# Neural-network predictions for known or invented materials (not simulated directly)

| Crystal | Method | Interface energy [J m-2] |
|---|---|---|
| Ti2Pd on InGaP2(001) | ML-r²SCAN | -0.4 |
| MgY on SiGe(001) | ML-r²SCAN | -1.3 |
| film of ZrGe2 on Ga2AsP(001) | ML-r²SCAN | 0.2 |
| film of PdSb on CdTe(110) | ML-r²SCAN | 0.6 |
| film of ZrOs2 on InGaP2(110) | ML-r²SCAN | 0.3 |
| film of ZrGe on AlAs(001) | ML-r²SCAN | 0.7 |
| NbPd3 on H-terminated diamond(110) | ML-r²SCAN | 0.8 |
| K on c-BN(001) | ML-r²SCAN | 4.2 |
| ErSi on CdZnTe2(001) | ML-r²SCAN | -0.1 |
| film of Ti3Ga on 3C-SiC(110) | ML-r²SCAN | 1.1 |
| film of Eu on 4H-SiC(0001) | ML-r²SCAN | 1.0 |
| film of Y5Si3 on 4H-SiC(000-1) | ML-r²SCAN | 1.5 |
| film of Cd on Cd2SeTe(110) | ML-r²SCAN | 0.4 |
| film of ZrVSi on ZnTe(001) | ML-r²SCAN | 0.3 |
| film of V3Ir on 6H-SiC(000-1) | ML-r²SCAN | 2.1 |
| film of Hf5Si3 on Si(110), with segregated Au | ML-r²SCAN | 0.8 |